Compound, Symmetry, System, Method, Remark, (0/+1) thermodynamic transition level above the valence band edge [eV]
K2Ni3S4, "P1, No. 1", point defect H(i), ML-hybrid DFT (HSE06), further charges may be stable, 0.68